# Machine-learning estimates for possibly hypothetical materials (not calculations)

According to ML-r²SCAN+rVV10, Be8Se7S [P-1] (remark: without LO-TO splitting) has a highest optical phonon frequency at Γ of 621 cm-1. At the ML-r2SCAN level, LuSeF [Pnma, No. 62] (remark: without LO-TO splitting) shows a highest optical phonon frequency at Γ of 400 cm-1. At the ML-r²SCAN+rVV10 level, Cd5OS4 [I-4] (remark: without LO-TO splitting) shows a highest optical phonon frequency at Γ of 392 cm-1. At the ML-r²SCAN+U level, Ho3FeO6 [Cmc21] (remark: without LO-TO splitting) shows a highest optical phonon frequency at Γ of 670 cm-1. At the ML-r2SCAN level, TiTaN$_{3}$ [Amm2, No. 38] (remark: without LO-TO splitting) shows a highest optical phonon frequency at Γ of 838 cm-1. At the ML-r2SCAN level, Li2PbF6 [P42/mnm] (remark: without LO-TO splitting) shows a highest optical phonon frequency at Γ of 567 cm-1. At the ML-PBEsol+U level, BiCrO$_{4}$Cl [C2/m, No. 12] (remark: without LO-TO splitting) shows a highest optical phonon frequency at Γ of 955 cm-1. According to ML-r2SCAN, RbBaSbO$_{4}$ [Pnma, No. 62] (remark: without LO-TO splitting) has a highest optical phonon frequency at Γ of 770 cm-1.